Surrogate-model predictions.

ML-r2SCAN+rVV10 predicts that Co3CrSe4 (space group P-43m) (temperature: 300) has a mean lattice thermal conductivity with one isotope of each element at 300 K by the Boltzmann equation in r2SCAN of 7.5 W/(m K). ML-r2SCAN predicts that Al4Rh2O9 (space group P-3c1) (temperature: 300) has a mean lattice thermal conductivity with one isotope of each element at 300 K by the Boltzmann equation in r2SCAN of 23.8 W/(m K). ML-r2SCAN gives Ca2NF7 (space group P213) (at a temperature of 300 K) an isotopically pure lattice thermal conductivity of 0.99 W/(m K). ML-r2SCAN+rVV10 predicts that Ag2PtAs4Se8 (space group P-1) (temperature: 300) has a mean lattice thermal conductivity with one isotope of each element at 300 K by the Boltzmann equation in r2SCAN of 0.69 W/(m K). ML-r2SCAN+U predicts that Mn2Fe3O8 (space group C2/m) (at a temperature of 300 K) has an isotopically pure lattice thermal conductivity of 10.3 W/(m K). ML-r2SCAN gives SrBi2PtO6 (space group P212121) (at a temperature of 300 K) an isotopically pure lattice thermal conductivity of 1.74 W/(m K). ML-r2SCAN+rVV10 gives Cs3BiSe3 (space group P21/c) (at a temperature of 300 K) an isotopically pure lattice thermal conductivity of 0.240 W/(m K). ML-r2SCAN+rVV10 predicts that SrGe2As2 (space group P42mc) (at 300 K) has an isotopically pure lattice thermal conductivity of 1.35 W/(m K). ML-r2SCAN predicts that ZnMnGa4S8 (space group F-43m) has a mean lattice thermal conductivity with one isotope of each element at 300 K by the Boltzmann equation in r2SCAN of 6.9 W/(m K). ML-r2SCAN predicts that C18H16FN (space group P-1) has a mean lattice thermal conductivity with one isotope of each element at 300 K by the Boltzmann equation in r2SCAN of 1.45 W/(m K). ML-r2SCAN predicts that In3YO6 (space group R-3) has a mean lattice thermal conductivity with one isotope of each element at 300 K by the Boltzmann equation in r2SCAN of 10.2 W/(m K). ML-r2SCAN+rVV10 gives ordered GeSe0.25S0.75 (space group C2/m) (temperature: 300) a mean lattice thermal conductivity with one isotope of each element at 300 K by the Boltzmann equation in r2SCAN of 3.9 W/(m K).